Surrogate-model predictions

a P4/mmm MnPd(101)/I-42d silver aluminum selenide (101) junction was studied in ML-estimated r²SCAN+rVV10 (remark: this method failed a lab check: work of separation), where its ideal work of separation equals 1.56 J/m².